Surrogate-model predictions

1. InSe(0001) (R3m)/Si(110) (Fd-3m) interface: surrogate r2SCAN+rVV10 work of separation 0.57 J m-2
2. Lu2Si2O7(010) (C2/m)/PbS(100) (Fm-3m) interface: surrogate r2SCAN+rVV10 work of separation 1.08 J m-2
3. RuAl(110) (Pm-3m)/ZrMo2(110) (Fd-3m) interface: surrogate r2SCAN+rVV10 work of separation 4.74 J m-2
4. Cu3Ge(001) (Pmmn)/ZrSiSe(001) (P4/nmm) interface: surrogate r2SCAN+rVV10 work of separation 0.75 J m-2